Zn0.3125Cd0.6875Se/In0.1875Al0.8125As0.625Sb0.375 on InP(001) by ML-HSE06+SOC (remark: this method failed a lab check) → valence band lineup (Zn₀.₃₁₂₅Cd₀.₆₈₇₅Se measured from In₀.₁₈₇₅Al₀.₈₁₂₅As₀.₆₂₅Sb₀.₃₇₅) -0.92 eV
SrZn2Ag2Sn2 (R3m) by ML-r²SCAN → predicted bandgap energy 0.00 eV
cubic CsPbBr₃(110)/CuAlSe₂(101) interface, lattice match 2 by ML-r²SCAN+rVV10 with HSE06 band edges → valence band lineup (CsPbBr₃ measured from CuAlSe₂) -0.12 eV
Zr–Ge glass (13 at.% Zr and 87 at.% Ge) by ML-r²SCAN+rVV10 (remark: a learned potential made the glass) → density 5.68 g/cm^3
Fr2PdSe2 (Immm), Pd on Se's site, in the growth that favours it most by ML-r²SCAN+rVV10 with HSE06 band edges (remark: further charges may be stable) → formation energy (E_F = E_g/2) 1.37 eV
amorphous Ni62Sr26P9B3 by ML-r²SCAN (remark: a learned potential made the glass) → density 5.73 g/cm^3
MgHfSnOx glass (Mg:Hf:Sn = 68:20:12) by ML-r²SCAN+rVV10 (remark: a learned potential made the glass) → formation energy per atom -2.92 eV atom⁻¹
Mn₃O₁₆V₆Y (#13) by ML-r²SCAN+U → predicted bandgap energy 0.55 eV
Al₂Ba₃Ni₈Ti₃Y₂ (#1) by ML-r²SCAN → Drude plasma frequency 1.94 eV
MgS₄Tl₂ (#227) by ML-r²SCAN → static dielectric constant κ 16.4
Cd₂Se₃Zn (#47) by ML-r²SCAN → average lattice thermal conductivity κ_L at 300 K without isotope scattering (Boltzmann transport equation, r2SCAN) 4.2 W m⁻¹ K⁻¹
In7AlSb8 (F-43m), Ni on In's site by an ML model of the study of a defect (r²SCAN+rVV10, against HSE06's band edges) (remark: further charges may be stable) → mid-gap defect formation energy in the most favourable chemical-potential limit 1.83 eV